ML estimates for possibly hypothetical materials (not calculations)

Task: estimate the ML-r²SCAN result for ZrIrZn4 (F-43m).
Answer: elastic tensor component C12 106 GPa

Q: What does ML-r²SCAN give for Ni5SnS (P4/mmm)?
A: The elastic tensor component C12 is 138 GPa.

Task: estimate the ML-r²SCAN result for Sc2Co2Ge (C2/c).
Answer: elastic tensor component C12 82 GPa

Task: estimate the ML-r²SCAN result for Hf3TiC2As2 (P3m1).
Answer: elastic tensor component C12 113 GPa

Task: estimate the ML-r²SCAN result for La3FeIn3Sn2 (P-62m).
Answer: elastic tensor component C12 39 GPa

Task: estimate the ML-r²SCAN result for LaPt2InSi (P4/nmm).
Answer: elastic tensor component C12 85 GPa

Q: What does ML-r2SCAN+rVV10 give for AlZr2S4 (P2/m)?
A: The elastic tensor component C12 is 38 GPa.

Q: What does ML-r²SCAN give for TaNbV2Ni2 (Amm2)?
A: The elastic tensor component C12 is 150 GPa.

Task: estimate the ML-r2SCAN+U result for Ba7Sr5O12 (Cmc21).
Answer: elastic tensor component C12 48 GPa

Q: What does ML-r²SCAN give for Nb5Ru6Sb (R3)?
A: The elastic tensor component C12 is 187 GPa.

Q: What does ML-r²SCAN give for CuGaSn (F-43m)?
A: The elastic tensor component C12 is 62 GPa.

Task: estimate the ML-r²SCAN result for PdPt2Zn (I41/a).
Answer: elastic tensor component C12 178 GPa

Task: estimate the ML-r²SCAN result for ZrHf2Pt9 (P-3m1).
Answer: elastic tensor component C12 187 GPa

Task: estimate the ML-r²SCAN result for Rh3InGe4 (Pm).
Answer: elastic tensor component C12 112 GPa

Task: estimate the ML-r²SCAN result for La3Ni4P4 (Immm).
Answer: elastic tensor component C12 75 GPa

Q: What does ML-r²SCAN give for LaTa9V3Sn2Au3 (P6mm)?
A: The elastic tensor component C12 is 114 GPa.